# Neural-network predictions for real and hypothetical materials

Compound, Symmetry, Theory, Remark, Result
hexagonal Mg2P, "P-62m, No. 189", ML-r2SCAN, -, electrical resistivity at 300 K 63 μΩ cm
solid solution of potassium in gold at a temperature of 400 K, -, ML-r2SCAN, -, grain boundary segregation free energy -1.05 eV
"Fm-3m BaTe(100) on Pnma SrNbO3(100), fit 4", -, ML-r²SCAN+rVV10, this method failed a lab check, interface separation energy 0.88 J/m²
trigonal Pd3Au2Al (10-12) surface, "P-3m1, No. 164", ML-r2SCAN, -, surface energy γ 1.30 J/m²